Machine-learning estimates for real and hypothetical materials (not first-principles results):

compound	symmetry	theory	result
Ca2MgPt7N3 (calcium magnesium platinum nitride)	I-4m2	ML-DFT (r2SCAN)	interband ε2 (1.5 eV) 27.6
F-43m BAs (110)/F-43m AlSb (110) stack	-	ML-r2SCAN+rVV10	interface dipole 0.68 eV
UMn2Si2 (uranium manganese silicide)	P4bm	ML-DFT (r2SCAN)	mean interband ε2 from 800 to 2500 nm 35.9
PbAg2CrMg2O8	P-3	ML-r2SCAN+U and HSE06	total infrared intensity 10344 km/mol
Ho7Si6Sn23	P-3m1	ML-DFT (r2SCAN)	lowest plasma frequency 2.09 eV
Cu2Ag3Au5S5 (copper silver gold sulfide)	P2	ML-r2SCAN shifted to the HSE06 gap	efficiency of an ideal solar cell 0.5 μm thick by direct absorption 23.6 %
intermetallic Al3CrHg12	P4/mmm	ML-DFT (r2SCAN)	states at Fermi level 0.347 per eV per atom
film of Fm-3m LiI (100) on R-3m Bi2Te3 (0001)	-	ML-r2SCAN+rVV10 with HSE06 band edges	conduction offset (film less substrate) 3.88 eV